Estimated by a model fitted to DFT

crystal, theory, remark, work of interfacial separation [J m-2]
TaAs2(20-1) [C2/m] grown on Sm2O2S(0001) [P-3m1], ML-estimated r2SCAN+rVV10, this method failed a lab check: work of separation, 1